## amorphous SiO2-B2O3-CaO-Al2O3 (22.6 mol% CaO, 15.7 mol% B2O3 and 10.1 mol% Al2O3, balance SiO2)
ML-r2SCAN with HSE06's shift results
remark: a learned potential made the glass; this method failed a lab check
predicted Tauc gap: 6.93 eV

## amorphous P2O5-WO3 (44.9 mol% P2O5, balance WO3)
ML-r2SCAN with HSE06's shift results
remark: a learned potential made the glass; this method failed a lab check
predicted Tauc gap: 4.06 eV

## amorphous TiO2-Ta2O5-SiO2 (24.2 mol% Ta2O5 and 14.9 mol% SiO2, balance TiO2)
ML-r2SCAN with HSE06's shift results
remark: a learned potential made the glass; this method failed a lab check
predicted Tauc gap: 4.28 eV

## amorphous Si66Al22Y12 oxide
ML-r2SCAN with HSE06's shift results
remark: a learned potential made the glass; this method failed a lab check
predicted Tauc gap: 6.64 eV